Approximate values: calculated results with some random noise added.

At the approximate HSE06 level, the binding energy (positive if they attract) (Fermi level at the conduction band's bottom) for Be on the In site next to S on the P site in zinc-blende InP is 0.03 eV.
The approximate HSE06+SOC electron barrier from the first layer into the second for Al0.75Ga0.25As/AlAs on AlAs(001) is -0.44 eV.
Based on approximate HSE06, the segregation energy (from the interior of Si) for Mg in place of Ge or Si at the interface of Ge on Si(111) (1.95×10¹⁴ per cm²) is estimated at -0.90 eV.
In approximate HSE06, the binding energy (positive if they attract) (between neutral defects) associated with F on the O site next to Li on the Zn site in B4 ZnO (remark: a level of Li_Zn(0) may be missing; Li_Zn probably holds its hole too weakly here) is 3.64 eV.
For the migration barrier (along [0 0 1]) of La migration by the vacancy mechanism in GeO2 (P42/mnm, rutile, on Ge's site, paired with a vacancy of Ge, charge -5), approximate HSE06 yields 2.20 eV.
When monolayer BiOCl supported on Ag(100) (remark: this method failed a lab check: a barrier's change between two contacts, against spectra) is treated with approximate r²SCAN+rVV10 with HSE06 band edges, the electron barrier is 0.26 eV.
This section concerns AlIr on amorphous ZrO2 (remark: a learned potential made the glass), whose unrelaxed work of separation in approximate r2SCAN is 2.3 J/m².
The value we adopt for the approximate r2SCAN top of the highest hop in which the guest moves of V(Ti)-mediated Nb(Ti) diffusion in C54 TiSi₂ is about 4.7 eV.
In the approximate HSE06 description of Mg on the Al site next to an Al vacancy in wurtzite AlN (P6₃mc) (remark: Mg_Al–v_Al can rearrange into a lower defect; v_Al can rearrange into a lower defect), the binding energy (positive if they attract) (between neutral defects) is 0.70 eV.
When V(Ti)-mediated W(Ti) diffusion in rutile TiO₂ (2- charge state) is treated with approximate r2SCAN, the upper bound on the migration barrier (in all three dimensions) is about 3.24 eV.
The value we adopt for the approximate HSE06 binding energy (positive if they attract) (between neutral defects) of C on the N site next to H in an interstitial position in wurtzite GaN (P6₃mc) is about 4.0 eV.
